Estimates for ideal, clean interfaces

With ML-r2SCAN+rVV10, we obtain for a film of CrB (010) on Pt₂Si (101) a work of separation of 3.68 J/m^2.
With ML-r2SCAN+rVV10, we obtain for a film of TmAu (110) on Zr₃O (0001) a work of separation of 2.96 J/m^2.
Calculations on a film of Ge (111) on BaAl₂O₄ (0001) with ML-r2SCAN+rVV10 yield a work of separation of 1.02 J/m^2.
With ML-r2SCAN+rVV10, we obtain for a film of ZnTe (110) on YNiSb (110) a work of separation of 1.59 J/m^2.
With ML-r2SCAN+rVV10, we obtain for Pm-3m BaSnO3(100) on R-3m KTbS2(10-14) a work of separation of 1.8 J/m^2.
With ML-r2SCAN+rVV10, we obtain for a film of BaAg₅ (0001) on HfB₂ (0001) a work of separation of 3.36 J/m^2.
Calculations on a film of NaMgF₃ (001) on BaF₂ (110) with ML-r2SCAN+rVV10 yield a work of separation of 0.52 J/m^2.
Calculations on a film of Mg₂Sn (110) on SrTiO₃ (110) with ML-r2SCAN+rVV10 yield a work of separation of 1.5 J/m^2.
With ML-r2SCAN+rVV10, we obtain for P4/mbm Mo3B2(201) on Fd-3m ZnGa2O4(110) (remark: this method failed a lab check: work of separation) a work of separation of 2.15 J/m^2.
With ML-r2SCAN+rVV10, we obtain for a film of BaSiO₃ (001) on BaHCl (101) a work of separation of 0.45 J/m^2.
Calculations on a film of AgYTe₂ (001) on AlF₃ (011̄2) with ML-r2SCAN+rVV10 yield a work of separation of 0.92 J/m^2.
With ML-r2SCAN+rVV10, we obtain for a film of TiGe₂ (111) on CaIn₂P₂ (101̄2) (remark: this method failed a lab check: work of separation) a work of separation of 1.25 J/m^2.
With ML-r2SCAN+rVV10, we obtain for a film of RuSb₂ (110) on Ca₂Ge (001) a work of separation of 1.34 J/m^2.
With ML-r2SCAN+rVV10, we obtain for a film of TaAs₂ (101̄) on TbHg (111) a work of separation of 2.6 J/m^2.
With ML-r2SCAN+rVV10, we obtain for a film of ZrSi₂ (001) on PrBr₃ (101̄1) (remark: this method failed a lab check: work of separation) a work of separation of 0.5 J/m^2.
Calculations on a film of NbIr₃ (111) on ZrSe₃ (001) with ML-r2SCAN+rVV10 (remark: this method failed a lab check: work of separation) yield a work of separation of 1.69 J/m^2.
With ML-r2SCAN+rVV10, we obtain for a film of Ni (111) on Co₂Al₉ (101) a work of separation of 3.79 J/m^2.
With ML-r2SCAN+rVV10, we obtain for a film of Pd (100) on TaMoN (001) a work of separation of 2.9 J/m^2.
Calculations on a film of TiAl (101) on Y₄C₅ (010) with ML-r2SCAN+rVV10 yield a work of separation of 3.12 J/m^2.
Calculations on a film of ZrB₁₂ (110) on Bi₂Ir₂O₇ (110) with ML-r2SCAN+rVV10 yield a work of separation of 4.03 J/m^2.
With ML-r2SCAN+rVV10, we obtain for a film of HgCdTe₂ (100) [zincblende (110)] on AlTaO₄ (010) a work of separation of 0.48 J/m^2.
With ML-r2SCAN+rVV10, we obtain for a film of V₂GaC (0001) on AlB2-type YSi₂ (101̄1) a work of separation of 3.7 J/m^2.
Calculations on a film of NbIr₃ (111) on InSb (111)A with ML-r2SCAN+rVV10 (remark: this method failed a lab check: work of separation) yield a work of separation of 2.41 J/m^2.
Calculations on a film of Ta₃B₂ (111) on Rh₂P (111) with ML-r2SCAN+rVV10 yield a work of separation of 3.9 J/m^2.